# Estimates from a network trained on simulations for possibly hypothetical materials (not simulated directly)

Within ML-r2SCAN, SrAl3(BO3)4 [R32] is found to have a bulk modulus B of 178 GPa.
Within ML-r²SCAN with HSE06 band edges, AlN(000-1) contacted by ZrSi2 (remark: this method failed a lab check) is found to have a Schottky barrier to the conduction band of 2.37 eV.
Within ML-r2SCAN, Mo12FeSi23 [P1] is found to have a bulk modulus B of 214 GPa.
Within an ML model of a dielectric-dependent hybrid + spin-orbit coupling, the interface of Ca0.5Pb0.5ZrO3 with KTa0.25Sb0.75O3, (001) orientation, at the in-plane lattice constant of LSAT (remark: this method failed a lab check) is found to have a conduction band offset (KTa0.25Sb0.75O3 relative to Ca0.5Pb0.5ZrO3) of -2.41 eV.
the (001) BiSeBr surface [Pnma] (from the bulk band edges) was studied in ML-r²SCAN+rVV10, where its ionization potential (IP) equals 6.49 eV.
Within ML-r²SCAN with HSE06 band edges, a potassium self-interstitial (K_{i}) in C3H6KO7P [P2_12_12_1] (remark: further charges may be stable) is found to have a charge-state transition level (0/-) referenced to the VBM of 5.45 eV.
melt-quenched amorphous Sr46Si11Sb43 (at.%) was studied in ML-r2SCAN (remark: a learned potential made the glass), where its static relative permittivity εr equals 18.2.
Within an ML model of a dielectric-dependent hybrid + spin-orbit coupling, the interface of KTaO3 with SrSnO3, (001) orientation, at the in-plane lattice constant of PrScO3 (remark: this method failed a lab check) is found to have a conduction band offset (SrSnO3 relative to KTaO3) of 0.17 eV.
Pb(111) on a La2SiO5(100) substrate was studied in ML-r²SCAN+rVV10 with HSE06 band edges, where its Schottky barrier to the conduction band equals 2.72 eV.
CrTlIrO6 [R-3m] was studied in ML-r²SCAN+U (remark: without LO-TO splitting), where its top zone-centre optical mode equals 671 cm^-1.
the (0001) SnCO3 surface [R32] was studied in ML-r2SCAN, where its ionization potential (IP) equals 5.55 eV.
Within ML-r²SCAN with HSE06 band edges, O vacancy in La4As2O3S6 [Iba2] (remark: further charges may be stable) is found to have a charge-state transition level (+/0) referenced to the VBM of 1.90 eV.
Migration of the sulfur vacancy in ordered Zn0.75Mg0.25S [I-42m] (ion charge: -2, path: the easiest) was studied in ML-r²SCAN on a learned potential's paths, where its E_mig equals 1.47 eV.
Within ML-r2SCAN, Hf3Ta2Ti13N8 [C2/m] is found to have a predicted band gap of 0.00 eV.
Ca4Ti2Rh2O9 [P4mm] was studied in ML-r2SCAN, where its formation energy equals -2.75 eV per atom.
Dilute-limit Se incorporation in Hf [P6_3/mmc] was studied in ML-r2SCAN, where its enthalpy of solution from the pure element equals -0.31 eV.
SrCa4S5 [C2/m] was studied in ML-r²SCAN+rVV10, where its electron effective mass equals 0.43 m_e.
Within ML-r²SCAN with HSE06's shift, melt-quenched amorphous GeO2–Y2O3–SrO (63.3 mol% GeO2, 26.6 mol% Y2O3, 10.1 mol% SrO) (remark: a learned potential made the glass; this method failed a lab check) is found to have a predicted E_Tauc of 4.89 eV.
Within ML-r2SCAN, the Ir_As–As_Ir double antisite in SrIr2GeAs [I4mm] (charge: 0) is found to have a ΔE for site exchange of a nearby atom pair of 3.06 eV.
Within ML-r²SCAN+rVV10, SnMoWO7 [P4/nmm] is found to have a predicted band gap of 0.00 eV.
Within ML-r2SCAN, TiCaSb [I4/mmm] is found to have a bulk modulus B of 59 GPa.
Within ML-DD-RSH-CAM, a vacancy on the selenium sublattice (V_{Se}) in Ag2Ga2S3Se [C2] (remark: further charges may be stable) is found to have a charge-state transition level (0/-) referenced to the VBM of 1.95 eV.
Interstitial Al in Ba3Al2As4 [C2/c] (in the growth that favours it most) was studied in ML-r²SCAN+rVV10 with HSE06 band edges (remark: further charges may be stable), where its defect formation energy with EF halfway between the VBM and CBM equals 2.21 eV.
Within ML-r²SCAN with HSE06 band edges, a sulfur-on-oxygen antisite defect (S_{O}) in K3PO3S [P2_1/m] (remark: further charges may be stable) is found to have a charge-state transition level (+/0) referenced to the VBM of 0.77 eV.
Ba2BiYO5 [Cmc2_1] was studied in ML-r2SCAN, where its predicted band gap equals 2.44 eV.
the interface of β-AlGaO3 with β-(Al0.75In0.25)2O3, (010) orientation, at the in-plane lattice constant of β-Ga2O3 was studied in an ML model of a dielectric-dependent hybrid + spin-orbit coupling (remark: this method failed a lab check), where its valence band offset (β-AlGaO3 relative to β-Al1.5In0.5O3) equals 0.24 eV.
amorphous Si61Al29Sc10 oxynitride with 10% N was studied in ML-HSE06 (remark: a learned potential made the glass), where its predicted band gap Eg including band-tail states equals 4.83 eV.
A substitutional strontium impurity at the silver site (Sr_{Ag}) in AgIn2PSe2 [I-4m2] was studied in ML-r²SCAN+rVV10 with HSE06 band edges (remark: further charges may be stable), where its charge-state transition level (+/0) referenced to the VBM equals 0.84 eV.
AgTaO3/Ba0.5Ca0.5TiO3 on Ba0.5Pb0.5TiO3(001) was studied in an ML model of a dielectric-dependent hybrid + spin-orbit coupling (remark: this method failed a lab check), where its conduction band offset (Ba0.5Ca0.5TiO3 relative to AgTaO3) equals -0.23 eV.
Within ML-PBEsol, NbMnSi [P-62m] is found to have a formation energy of -0.61 eV per atom.
Bi(0001) on a Ti-terminated Ti2SC(0001) substrate was studied in ML-r²SCAN+rVV10 (remark: this method failed a lab check), where its separation work equals 1.96 J/m².
Li2Sr2HfO5 [C2/m] was studied in ML-HSE06, where its predicted band gap equals 5.11 eV.